formula	space group	case	method	remark	result
F-43m InP(110) on P-3m1 Nd2O3(01-11)	-	-	ML-r2SCAN+rVV10	this method failed a lab check	work of interfacial separation 0.9 J/m²
Ba3Lu3B2Se6S6	C2/c, No. 15	B antisite on the S site	ML-DFT-HSE06	further charges may be stable	E(-/0) - E_VBM 1.4 eV
amorphous Hf82Ta10Mg8 oxide	-	-	ML-r2SCAN+rVV10	a learned potential made the glass	mass density (ρ) 9.1 g/cm^3
Ag2CO3 (silver carbonate)	C2/c, No. 15	(100) slab	ML-DFT-r2SCAN	-	valence band maximum below the vacuum level 5.4 eV
Fm-3m ZrN(100) on R-3m TlSbTe2(0001)	-	-	ML-r2SCAN+rVV10 with HSE06 band edges	this method failed a lab check	E_c − E_F at the interface -0.5 eV
BaScO3	P1, No. 1	-	ML-r2SCAN, quasi-harmonic to first order	-	r²SCAN orientation-averaged coefficient of linear thermal expansion at 300 K 11 ppm/K
Ti2Pt3Ag	Pma2, No. 28	-	ML-DFT-r2SCAN	-	bulk modulus K 194 GPa
Au3Mg on amorphous HfSiO4	-	-	ML-DFT-r2SCAN	a learned potential made the glass	W_sep (unrelaxed) 1.1 J/m²
Ba2Sr2Si5Ge5As16	P21	As on Si's site	ML-r2SCAN with HSE06 band edges	further charges may be stable	E(-/0) - E_VBM 0.7 eV
film of Ta5B6 on 6H-SiC(000-1)	-	-	ML-r2SCAN with HSE06 band edges	this method failed a lab check	E_c − E_F at the interface 0.8 eV
NbMo4Si3	I4/mcm	(001) surface	ML-RPBE	-	oxygen adsorption energy calculated with the RPBE functional -1.2 eV
β-Al0.5In0.25Ga1.25O3–β-Al0.75Ga1.25O3 heterointerface, strained to β-Al0.5Ga1.5O3 (010)	-	-	an ML model of a dielectric-dependent hybrid+SOC	this method failed a lab check	E_v(β-Al0.5In0.25Ga1.25O3) - E_v(β-Al0.75Ga1.25O3) 0.1 eV
ScBS3	Cc, No. 9	B vacancy defect	ML-DFT-HSE06	further charges may be stable	E(0/+) - E_VBM 1.0 eV
Mg3Pa2Al6Ni	P-42m, No. 111	-	ML-DFT-r2SCAN	-	estimated E_g 0.0 eV
ordered Mg0.6Zn0.4BeTe2	P1, No. 1	substitutional As impurity at the Te site	an ML model of the study of a defect (r2SCAN+rVV10, against HSE06's band edges, with one trapped carrier's self-interaction removed)	further charges may be stable	mid-gap defect formation energy in the most favourable chemical-potential limit 0.1 eV
C4H6N2O7WSr	P-1, No. 2	-	ML-r2SCAN+rVV10	-	effective mass (holes) 12 m_0